Calculated results with some random noise added

compound  space group  system  functional  remark  result
2H-MoS2  P63/mmc  C_S-Se_S pair  approximate HSE06  C_S–Se_S(-1) has its parts in two layers  energy of the 0/-1 transition above the valence band top 0.29 eV
wurtzite AlN  P63mc  nearest-neighbour configuration of the Hf_Al substitutional defect and Ti occupying one Al site  approximate HSE06  at or just beyond a band edge in HSE06  ε(-1/-2) referenced to the valence band edge 5.72 eV